Surrogate-model predictions

{"compound": "P3̄m1 CaMg₂Sb₂(0001) with a Pnma Sb₂Se₃(100) overlayer", "method": "estimated r²SCAN+rVV10", "work of separation [J/m²]": 0.39}
{"compound": "Cmcm Hf₃AlN(001) with a P3̄m1 Ti₂O(0001) overlayer", "method": "estimated r²SCAN+rVV10", "work of separation [J/m²]": 3.76}
{"compound": "R-3m NaYS2(0001) on P63mc CdS(0001)B", "method": "estimated r²SCAN+rVV10", "work of separation [J/m²]": 0.99}
{"compound": "Sr(001) on SnO2(110) (rutile structure)", "method": "estimated r²SCAN+rVV10", "remark": "this method failed a lab check: a work of adhesion's change between two substrates", "work of separation [J/m²]": 2.49}
{"compound": "I4/mmm TiAl₃(001) with a Pnnm CuSe₂(010) overlayer", "method": "estimated r²SCAN+rVV10", "work of separation [J/m²]": 2.93}
{"compound": "Fd3̄m Gd₂Ti₂O₇(110) with a Fm3̄m Th(110) overlayer", "method": "estimated r²SCAN+rVV10", "remark": "this method failed a lab check: work of separation", "work of separation [J/m²]": 2.52}
{"compound": "Pnma Sr₃SiO(010) with a Pm3̄n Mo₃Si(100) overlayer", "method": "estimated r²SCAN+rVV10", "remark": "this method failed a lab check: work of separation", "work of separation [J/m²]": 2.02}
{"compound": "P63/mmc Ti2AlN(0001) on Cmcm ScGe(010)", "method": "estimated r²SCAN+rVV10", "work of separation [J/m²]": 3.03}
{"compound": "P2₁/c Ag₂SiS₃(001) with a P4/nmm LaOBr(001) overlayer", "method": "estimated r²SCAN+rVV10", "work of separation [J/m²]": 0.22}
{"compound": "P6₃/mmc Na₃P(0001) with a P6₃/mmc MoSe₂(0001) overlayer", "method": "estimated r²SCAN+rVV10", "work of separation [J/m²]": 0.42}
{"compound": "Pb(001) coating on WC-terminated ζ-Fe2N-structured W₂C(110)", "method": "estimated r²SCAN+rVV10", "remark": "this method has passed no lab check, and failed one on pairs that react", "work of separation [J/m²]": 1.8}
{"compound": "P4̄m2 AlInP₂(001) [zincblende (100)] with a R3̄m NaLuS₂(101̄4) overlayer", "method": "estimated r²SCAN+rVV10", "work of separation [J/m²]": 0.93}
{"compound": "Pnnm RuP₂(101) with a Fd3̄m ZnGa₂O₄(100) overlayer", "method": "estimated r²SCAN+rVV10", "work of separation [J/m²]": 2.3}
{"compound": "Immm Rb₂PtS₂(001) with a P4/mbm YB₄(001) overlayer", "method": "estimated r²SCAN+rVV10", "remark": "this method failed a lab check: work of separation", "work of separation [J/m²]": 1.24}
{"compound": "R3̄m Sr₂NBr(0001) with a P4/nmm Bi₂OS₂(001) overlayer", "method": "estimated r²SCAN+rVV10", "work of separation [J/m²]": 0.22}
{"compound": "C2/c Nb₂O₅(111) with a P4₂/nmc ZrO₂(100) overlayer", "method": "estimated r²SCAN+rVV10", "work of separation [J/m²]": 1.75}